Estimated by a model fitted to DFT

zincblende indium phosphide in F$\bar{4}$3m, no. 216, defect pair of Ga substituting for P and C substituting for In by ML-estimated HSE06 hybrid DFT -> binding energy for E$_F$ at the VBM (isolated defects minus complex) 1.1 eV
ZrO$_2$ (zirconia) in P4$_2$/nmc, no. 137, O-vacancy-assisted migration of O-site Cl, tetragonal, +1 charge state by ML-predicted HSE06 hybrid DFT -> migration barrier 2.66 eV
In2O3 in Ia-3, As migration by the vacancy mechanism, bixbyite, on In's site, paired with a vacancy of In, charge -1 by surrogate r2SCAN meta-GGA -> migration barrier 2.85 eV
InGaZnO$_4$ (IGZO) in P2/m, no. 10, defect pair of Lu substituting for In and Hf substituting for In, modeled as an ordered alloy by surrogate HSE06 hybrid DFT -> binding energy for neutral defects (isolated defects minus complex) 0.15 eV
diamond cubic silicon in Fd$\bar{3}$m, no. 227, defect pair of interstitial F and Ag on a lattice site by ML-HSE06 hybrid DFT (remark: shallow levels aren't counted) -> acceptor ionization energy (0/−) 0.84 eV
β-gallium oxide in C2/m, no. 12, defect pair of interstitial Co and Ag substituting for Ga by surrogate HSE06 hybrid DFT (remark: shallow levels aren't counted) -> (3+/2+) level relative to the valence band maximum 0.11 eV
o-hafnium oxide in Pca2$_1$, no. 29, defect pair of interstitial F and Sr substituting for Hf by estimated HSE06 hybrid DFT -> binding energy for Sr$_{\mathrm{Hf}}$ (q = 0) + F$_{\mathrm{i}}$ (q = 0) -> (Sr$_{\mathrm{Hf}}$–F$_{\mathrm{i}}$) (q = 0) (isolated defects minus complex) 1.5 eV
4H-silicon carbide, defect pair of interstitial Cr and Ga substituting for C by ML-estimated HSE06 hybrid DFT (remark: shallow levels aren't counted) -> (+/0) level relative to the valence band maximum 1.78 eV
rutile SnO2 in P42/mnm, Si on Sn's site next to interstitial H by estimated HSE06 hybrid DFT -> binding energy for neutral defects (isolated defects minus complex) 0.49 eV
α-gallium nitride, defect pair of interstitial Mn and interstitial Li by surrogate HSE06 hybrid DFT (remark: shallow levels aren't counted) -> (3+/2+) level relative to the valence band maximum 1.08 eV
HfZrO4 in Pc, Br on O's site next to C on Hf's site, an ordered alloy by surrogate HSE06 hybrid DFT (remark: shallow levels aren't counted) -> (4+/3+) level relative to the valence band maximum 0.55 eV
LaAlO$_3$ (lanthanum aluminate) in R$\bar{3}$c, no. 167, Cr hopping between interstitial positions, rhombohedral, +3 charge state by ML-r2SCAN meta-GGA -> migration barrier 2.13 eV
cubic yttrium oxide in Ia$\bar{3}$, no. 206, defect pair of interstitial H and Ga substituting for O by ML-HSE06 hybrid DFT (remark: shallow levels aren't counted) -> (0/2−) level relative to the valence band maximum 4.14 eV
zinc-blende GaAs in F-43m, Sc on Ga's site next to Ta on Ga's site by surrogate HSE06 hybrid DFT -> binding energy for neutral defects (isolated defects minus complex) 0.1 eV
beta-Si3N4 in P63/m, vacancy of N next to a vacancy of N by surrogate HSE06 hybrid DFT -> binding energy for V$_{\mathrm{N}}$ (q = -2) + V$_{\mathrm{N}}$ (q = -1) -> (V$_{\mathrm{N}}$–V$_{\mathrm{N}}$) (q = -3) (isolated defects minus complex) 0.6 eV
h-BN in P63/mmc, C on B's site next to interstitial Na by ML-HSE06 hybrid DFT -> binding energy for C$_{\mathrm{B}}$ (q = -1) + Na$_{\mathrm{i}}$ (q = -1) -> (C$_{\mathrm{B}}$–Na$_{\mathrm{i}}$) (q = -2) (isolated defects minus complex) 1.72 eV
θ-Al2O3 in C2/m, S on O's site next to interstitial N by ML-predicted HSE06 hybrid DFT (remark: shallow levels aren't counted) -> (4+/3+) level's depth below the conduction band minimum 6.47 eV
CuAu-type InGaAs$_2$, defect pair of interstitial F and a vacancy on the As sublattice, modeled as an ordered alloy by surrogate HSE06 hybrid DFT -> binding energy for neutral defects (isolated defects minus complex) 1.86 eV
wurtzite beryllium oxide, defect pair of Sc substituting for Be and Br substituting for O by estimated HSE06 hybrid DFT -> binding energy for Br$_{\mathrm{O}}$ (q = -1) + Sc$_{\mathrm{Be}}$ (q = 0) -> (Br$_{\mathrm{O}}$–Sc$_{\mathrm{Be}}$) (q = -1) (isolated defects minus complex) 2.22 eV
ceria (CeO$_2$) in Fm$\bar{3}$m, no. 225, defect pair of a vacancy on the O sublattice and Ti substituting for Ce by ML-HSE06 hybrid DFT (remark: shallow levels aren't counted) -> (3+/2+) level's depth below the conduction band minimum 2.97 eV
molybdenite (molybdenum disulfide) in P6$_3$/mmc, no. 194, defect pair of interstitial N and a vacancy on the Mo sublattice by ML-estimated HSE06 hybrid DFT -> binding energy for neutral defects (isolated defects minus complex) 2.44 eV
GeO2 in P42/mnm, Pd migration by the interstitial mechanism, rutile, charge +2 by ML-HSE06 hybrid DFT -> migration barrier 0.96 eV
wurtzite aluminum nitride in P6$_3$mc, no. 186, defect pair of interstitial Li and interstitial Fe by surrogate HSE06 hybrid DFT (remark: shallow levels aren't counted) -> (3+/2+) level relative to the valence band maximum 0.7 eV
Si$_2$N$_2$O (disilicon dinitride oxide) in Cmc2$_1$, no. 36, vanadium hopping between interstitial positions, orthorhombic, +1 charge state by estimated HSE06 hybrid DFT -> migration barrier 0.53 eV
zincblende SiGe in F$\bar{4}$3m, no. 216, defect pair of Pt substituting for Si and F substituting for Ge, modeled as an ordered alloy by ML-estimated HSE06 hybrid DFT (remark: shallow levels aren't counted) -> (+/0) level relative to the valence band maximum 0.66 eV
Sc$_2$O$_3$ (scandium oxide) in Ia$\bar{3}$, no. 206, Co hopping between interstitial positions, bixbyite, +3 charge state by ML-estimated r2SCAN meta-GGA -> migration barrier 1.94 eV
HfSiO4 in I41/amd, Br on O's site next to a vacancy of Si by ML-predicted HSE06 hybrid DFT (remark: shallow levels aren't counted) -> (−/3−) level relative to the valence band maximum 3.18 eV
alpha-quartz SiO2 in P3221, P on O's site next to S on O's site by ML-HSE06 hybrid DFT (remark: shallow levels aren't counted) -> (2+/+) level relative to the valence band maximum 1.47 eV
wurtzite ZnO in P63mc, Na on Zn's site next to interstitial Cu by ML-predicted HSE06 hybrid DFT -> binding energy for E$_F$ at midgap (isolated defects minus complex) 1.1 eV
zircon-type ZrSiO$_4$, defect pair of Ti substituting for Si and Ba substituting for Si by surrogate HSE06 hybrid DFT -> binding energy for neutral defects (isolated defects minus complex) 0.46 eV
cubic boron arsenide, defect pair of Sc substituting for B and Mg substituting for B by ML-estimated HSE06 hybrid DFT -> binding energy for neutral defects (isolated defects minus complex) 0.21 eV
zincblende aluminum arsenide, defect pair of Ta substituting for Al and Si substituting for Al by ML-estimated HSE06 hybrid DFT (remark: shallow levels aren't counted) -> (2+/+) level relative to the valence band maximum 0.99 eV